Within ML-HSE06 on a learned potential's paths, O_{i} diffusion in Sc2NiB4O10 (P2_1/c, no. 14) (ion charge: -2, path: the easiest) is found to have a migration barrier of 0.72 eV.

Within ML-r2SCAN+rVV10, InNpO4 (I4_1/amd, no. 141) is found to have a shear modulus of 61 GPa.